ML-r²SCAN+rVV10 gives B11Mo15Si56Zr18 glass (mass density 2.835 g cm⁻³) (remark: a learned potential made the glass) a Young's modulus of 185 GPa. ML-DFT (r2SCAN) predicts that glassy B8Fe76Ti16 (remark: a learned potential made the glass; the modulus is about 15% above a fully relaxed glass's) has a Young's modulus of 138 GPa. ML-r²SCAN+rVV10 predicts that amorphous Te9Zn3Se88 (remark: a learned potential made the glass) has a Young's modulus of 13.2 GPa. ML-r²SCAN+rVV10 predicts that As23P46Te31 glass (remark: a learned potential made the glass) has a Young's modulus of 24.9 GPa.